Surrogate-model predictions for materials that may not exist.

ML-r²SCAN+rVV10 with HSE06 band edges run on InPO4 (010)/BaNiO3 (11-20) junction finished: conduction band discontinuity ΔEc (positive if higher in InPO4) = 0.68 eV
ML-r²SCAN+rVV10 with HSE06 band edges run on KI (100)/GaGeTe (0001) junction finished: conduction band discontinuity ΔEc (positive if higher in KI) = 2.51 eV
ML-r²SCAN+rVV10 with HSE06 band edges run on F-43m BeSe(110) on Cmcm BaPdS2(010), fit 2 finished: conduction band discontinuity ΔEc (positive if higher in BeSe) = 1.39 eV
ML-r²SCAN+rVV10 with HSE06 band edges run on C2/m HgCdO2(11-1) on Pmc21 AlInN2(010) [wurtzite (10-10)], fit 3 finished: conduction band discontinuity ΔEc (positive if higher in HgCdO2) = -1.16 eV
ML-r²SCAN+rVV10 with HSE06 band edges run on BaAu2P4 (001)/As2Te3 (201) junction finished: conduction band discontinuity ΔEc (positive if higher in BaAu2P4) = 0.12 eV
ML-r²SCAN+rVV10 with HSE06 band edges run on GaAs (100)/SrMoO4 (001) junction finished: conduction band discontinuity ΔEc (positive if higher in GaAs) = 0.61 eV
ML-r²SCAN+rVV10 with HSE06 band edges run on GaAs (110)/KNdTe2 (10-14) junction (remark: 4f levels left out) finished: conduction band discontinuity ΔEc (positive if higher in GaAs) = -0.04 eV
ML-r²SCAN+rVV10 with HSE06 band edges run on P3221 SiO2(10-10) on Pnma LaRhO3(100) finished: conduction band discontinuity ΔEc (positive if higher in SiO2) = 2.86 eV
ML-r²SCAN+rVV10 with HSE06 band edges run on P3121 BaZnO2(10-10) on P-421m BaSe3(100) finished: conduction band discontinuity ΔEc (positive if higher in BaZnO2) = 0.94 eV
ML-r²SCAN+rVV10 with HSE06 band edges run on LiCoO2 (10-14)/Zn3P2 (001) junction finished: conduction band discontinuity ΔEc (positive if higher in LiCoO2) = 0.71 eV
ML-r²SCAN+rVV10 with HSE06 band edges run on P-31m PbSb2O6(10-12) on Fd-3m ZnGa2O4(111) finished: conduction band discontinuity ΔEc (positive if higher in PbSb2O6) = -1.07 eV
ML-r²SCAN+rVV10 with HSE06 band edges run on Ibam SiSe2(100) on R-3m CdCN2(11-20) finished: conduction band discontinuity ΔEc (positive if higher in SiSe2) = -2.02 eV
ML-r²SCAN+rVV10 with HSE06 band edges run on Ca3WO6 (010)/tetragonal GeO2 (100) junction, coincidence cell 2 finished: conduction band discontinuity ΔEc (positive if higher in Ca3WO6) = 0.78 eV
ML-r²SCAN+rVV10 with HSE06 band edges run on LaInO3 (001)/hexagonal Si3N4 (0001) junction, coincidence cell 2 finished: conduction band discontinuity ΔEc (positive if higher in LaInO3) = -3.22 eV
ML-r²SCAN+rVV10 with HSE06 band edges run on Ge (111)/Sc2O3 (100) junction finished: conduction band discontinuity ΔEc (positive if higher in Ge) = -1.38 eV
ML-r²SCAN+rVV10 with HSE06 band edges run on CaMoO4 (101)/BeTe (100) junction finished: conduction band discontinuity ΔEc (positive if higher in CaMoO4) = -1.81 eV
ML-r²SCAN+rVV10 with HSE06 band edges run on I-42d AgAlS2(101) on R3m GeTe(11-20) finished: conduction band discontinuity ΔEc (positive if higher in AgAlS2) = 1.01 eV
ML-r²SCAN+rVV10 with HSE06 band edges run on Ca2GeO4 (010)/In4Sn3O12 (01-1) junction finished: conduction band discontinuity ΔEc (positive if higher in Ca2GeO4) = 2.73 eV
ML-r²SCAN+rVV10 with HSE06 band edges run on AlInP2 (100) [zincblende (110)]/Bi2MgO6 (110) junction finished: conduction band discontinuity ΔEc (positive if higher in AlInP2) = 2.30 eV
ML-r²SCAN+rVV10 with HSE06 band edges run on CaMg2Sb2 (0001)/MoSe2 (0001) junction finished: conduction band discontinuity ΔEc (positive if higher in CaMg2Sb2) = 0.99 eV
ML-r²SCAN+rVV10 with HSE06 band edges run on cubic GaN (110)/AgYTe2 (100) junction finished: conduction band discontinuity ΔEc (positive if higher in GaN) = -0.29 eV
ML-r²SCAN+rVV10 with HSE06 band edges run on TiO2 (110) (P4_2/mnm)/CuAlS2 (101) junction finished: conduction band discontinuity ΔEc (positive if higher in TiO2) = -2.05 eV
ML-r²SCAN+rVV10 with HSE06 band edges run on Pm-3m RbCaF3(100) on C2/m Al2O3(100) finished: conduction band discontinuity ΔEc (positive if higher in RbCaF3) = -0.50 eV
ML-r²SCAN+rVV10 with HSE06 band edges run on P2/c ScNbO4(010) on P42/nmc ZrO2(100) finished: conduction band discontinuity ΔEc (positive if higher in ScNbO4) = -0.90 eV